## monoclinic Rb4Gd4SnTe6S5 in P2_1, No. 4
ML-r2SCAN+rVV10 results
hole eff. mass: 0.9 m₀

## GaAsSb (Sb fraction 0.8125)/In0.125Al0.875As0.25Sb0.75 heterojunction, (001) orientation, at the in-plane lattice constant of GaSb
ML-HSE06 + SOC results
remark: this method failed a lab check
valence-band offset (GaAs0.1875Sb0.8125 minus In0.125Al0.875As0.25Sb0.75): 0.5 eV

## orthorhombic zirconium platinum carbide (Zr3PtC) in Cmcm, No. 63, (110)-oriented surface
ML-r2SCAN results
electron work function: 3.4 eV

## orthorhombic potassium strontium actinium telluride (KSr2AcTe4) in Cmmm, No. 65
ML-r2SCANh results
predicted E_gap: 2.5 eV

## a-Si9Sb16Se55S20 (at.%)
an ML model of a learned potential results
ρ: 4.0 g/cm³

## rhombohedral tantalum gallium silver antimonide (Ta12Ga7Ag3Sb15) in R3m, No. 160
ML-r2SCAN results
formation energy: -0.1 eV atom⁻¹

## rhombohedral Na16Sb2ON8 in R-3, No. 148, temperature: 300 K
ML-r2SCAN results
κ_L (isotopically pure): 2.7 W/m-K

## BeNb/Al2O3 interface
ML-r2SCAN results
remark: a learned potential made the glass
ideal work of separation with unrelaxed surfaces: 2.7 J m-2

## hexagonal barium lanthanum copper silicide (BaLaCu3Si) in P6/mmm, No. 191
ML-r2SCAN results
bulk modulus: 60 GPa

## orthorhombic CaGeTe2 in Pmc2_1, No. 26
ML-HSE06 results
predicted E_gap: 1.0 eV

## cubic ordered Hf0.25Zr0.75C in Pm-3m, No. 221
ML-PBEsol results
predicted E_gap: 0.0 eV

## orthorhombic indium tin selenide (In2SnSe4) in Fddd, No. 70
ML-r2SCAN+rVV10 results
predicted E_gap: 1.2 eV

## In0.3125Ga0.6875As0.75Sb0.25/Al0.375Ga0.625As0.9375Sb0.0625 heterojunction, (001) orientation, at the in-plane lattice constant of In0.125Al0.875As
ML-HSE06 + SOC results
remark: this method failed a lab check
conduction-band offset (Al0.375Ga0.625As0.9375Sb0.0625 minus In0.3125Ga0.6875As0.75Sb0.25): 0.5 eV

## orthorhombic sodium bismuth oxide (Na5BiO4) in Immm, No. 71
ML-r2SCAN results
average electron effective mass: 1.1 m₀

## trigonal SiSn9Ge2BiAs5 in P321, No. 150, (10-10)-oriented surface
ML-r2SCAN results
hydrogen adsorption energy calculated with the r²SCAN functional: -0.2 eV

## Cd3Au/HfO2 interface
ML-r2SCAN results
remark: a learned potential made the glass; this method failed a lab check
effective work function: 3.9 eV

## tetragonal radium copper sulfide (RaCu10S6) in P4_22_12, No. 94
ML-r2SCAN+U results
modulus of elasticity in shear: 23 GPa

## Zr83Ta15Fe2 amorphous alloy (at.%)
ML-r2SCAN results
remark: a learned potential made the glass
ρ: 7.8 g/cm³

## Ti in P6/mmm, dilute Au solute
ML-r2SCAN results
solution energy relative to the elemental solute: -0.9 eV

## Ag alloyed with Cl (T = 750 K)
ML-r2SCAN results
free energy of grain boundary segregation: -0.5 eV

## a-Si29As16Te34Se21 (at.%)
ML-r2SCAN+rVV10 results
remark: a learned potential made the glass
elastic modulus: 17 GPa

## Ca2IrPdN in P4/mmm
ML-r2SCAN results
resistivity ρ at 300 K: 10 μΩ cm

## F-43m GaAs(110) on I4/mcm W5Si3(110)
ML-r2SCAN+rVV10 results
remark: this method failed a lab check
interfacial work of separation: 2.3 J m-2

## trigonal barium rubidium gallium fluoride (BaRbGaF6) in P312, No. 149
ML-r2SCAN results
bulk modulus: 42 GPa

## a-Si16Sb12Te30Se42 (at.%)
an ML model of a learned potential results
ρ: 4.4 g/cm³

## orthorhombic BaPd2Al5 intermetallic in Immm, No. 71
ML-r2SCAN results
predicted E_gap: 0.0 eV

## hexagonal yttrium arsenate in P6_3/m, No. 176
ML-r2SCAN results
r2SCAN high-frequency relative permittivity: 3.1

## monoclinic yttrium gallium silicide (Y4Ga5Si2) in P2/m, No. 10, (001)-oriented surface
ML-r2SCAN results
electron work function: 3.9 eV

## RbNbB2O6 in Pc
ML-r2SCAN0 results
electronic contribution to the dielectric constant: 2.9

## triclinic K7La7PaSi7BiS32 in P-1, No. 2
ML-r2SCAN+rVV10 results
average electron effective mass: 28 m₀

## PdTe2/1L α-In2Se3 (tetrahedral In down) junction
ML-r2SCAN+rVV10 with HSE06 band edges results
remark: this method failed a lab check
electron injection barrier: 0.7 eV

## tetragonal ordered Ga0.5Al0.5As in P-4m2, No. 115, Si_Al
ML-DD-RSH-CAM results
remark: further charges may be stable
(0/+1) defect level above the top of the valence band: 2.0 eV